{"formula": "monoclinic Li3Ba8Ag (40-1)", "sg": "C2/m", "xc": "ML-r²SCAN", "workfunction [eV]": 2.4}
{"formula": "Sr2Au2Ge3", "sg": "Cmcm", "case": "(001) surface", "xc": "ML-r²SCAN", "workfunction [eV]": 3.5}
{"formula": "orthorhombic Pd8Au2Se (100)", "sg": "Imm2", "xc": "ML-r²SCAN", "workfunction [eV]": 5.1}
{"formula": "PdAg15", "sg": "P-6m2", "case": "(40-41) surface", "xc": "ML-r²SCAN", "workfunction [eV]": 4.4}
{"formula": "tetragonal ScCuAl4 (114)", "sg": "I4/mmm", "xc": "ML-r²SCAN", "workfunction [eV]": 4.3}
{"formula": "orthorhombic La2VN3 (100)", "sg": "Immm", "xc": "ML-r²SCAN", "workfunction [eV]": 2.5}
{"formula": "Hf2SSe", "sg": "P-6m2", "case": "(0001) surface", "xc": "ML-r²SCAN", "workfunction [eV]": 5.0}
{"formula": "Ti3W8V16", "sg": "R-3m", "case": "(01-18) surface", "xc": "ML-r²SCAN", "workfunction [eV]": 4.0}